Estimates for ideal, clean interfaces

formula & functional & remark & result \\
\hline
monoclinic zirconium tritelluride (001)/scheelite-type CaZnF$_{4}$(101) & surrogate r²SCAN+rVV10 & this method failed a lab check: work of separation & ideal work of separation (W$_{sep}$) 0.31 J m⁻² \\
WC-type zirconium monotelluride (10-11)/tetragonal Ba$_{2}$Nb$_{5}$O$_{9}$(001) & surrogate r²SCAN+rVV10 & - & ideal work of separation (W$_{sep}$) 1.71 J m⁻² \\
Co-terminated cobalt monosilicide (111) with an indium(101) overlayer & surrogate r²SCAN+rVV10 & this method has passed no lab check, and failed one on pairs that react & separation work 2 J m⁻² \\
cubic titanium nitride (100)/cubic strontium zirconate (100) & surrogate r²SCAN+rVV10 & this method failed a lab check: work of separation & ideal work of separation (W$_{sep}$) 2.24 J m⁻² \\
β-Mn-type Mo$_{3}$Al$_{2}$C(100)/tetragonal barium hydride iodide (001) & surrogate r²SCAN+rVV10 & this method failed a lab check: work of separation & ideal work of separation (W$_{sep}$) 0.65 J m⁻² \\
body-centered tetragonal protactinium(110)/delafossite PtCoO$_{2}$(01-12) & surrogate r²SCAN+rVV10 & - & ideal work of separation (W$_{sep}$) 4.39 J m⁻² \\
rhombohedral scandium chloride (0001)/rhombohedral RbNdO$_{2}$(0001) & surrogate r²SCAN+rVV10 & - & ideal work of separation (W$_{sep}$) 0.25 J m⁻² \\
orthorhombic perovskite yttrium scandate (100)/ilmenite-type calcium stannate (10-14) & surrogate r²SCAN+rVV10 & - & ideal work of separation (W$_{sep}$) 2.31 J m⁻² \\